Estimates, from a fitted model

Columns: ML-estimated band gap energy [electron volts]; ML-estimated melting point [K]; ML-estimated Debye temperature [K]
TiCuSe2: 0.56, 1247, 240
Rb2Hg3S4: 2.64, 970, 140
Rb1.54Cu0.1Ti7.9O16: 3.05, 1784, 530
RbLi7AsSe5Br3: 2.06, 827, 200
Cs2BaGe3Se8: 2.28, 970, 150
Fe2S3: 0.82, 1193, 380
orthorhombic YMnSe2.1S0.9 (Pnma): 0.98, 1428, 250
LiAu2(OH)6Cl: 2.89, 604, 250
CsSn0.9Ge0.1Br3: 1.81, 731, 140
AgGa0.47In0.53Te2: 1.13, 1009, 170
GaSb0.31P0.69: 1.70, 1291, 370
Si0.8Ge0.2Sn: 0.74, 841, 310
Bi0.46Sb1.54Se2.7S0.3: 0.99, 865, 180
cubic La0.1Ga0.9N (F-43m): 3.06, 2040, 550
LiMo6Br13: 2.01, 754, 140
Tl2Se0.75S2.25: 1.41, 671, 140
Cs2AgEuBr6: 2.04, 874, 130
In1.75Ga0.25ZnS4: 2.78, 1340, 280
Rb2KCuCl6: 1.52, 677, 170
InSb0.11As0.89: 0.29, 1064, 240
Cs2Sn0.97Ga0.05I5.95: 1.21, 710, 98
LiGa2AsSe2: 2.18, 1241, 280
SeH2Cl1.7Ag0.3O3: 2.79, 363, 190
Gd3TaS7: 1.62, 1802, 280
BaCo0.0358Fe1.7542Se3: 0.22, 1301, 190
ZnSbTeP2: 1.05, 934, 250
Rb0.497Cs0.213NiO2: 0.79, 1265, 260
Ce2Sb3H24Br3N14: 3.18, 649, 280
tetragonal LiIn5S8 (P-42m): 2.19, 1315, 250
TeSO6: 3.67, 808, 380
LaAsSe2O: 1.31, 1157, 220
KTi1.9Eu0.1F7: 5.29, 1063, 390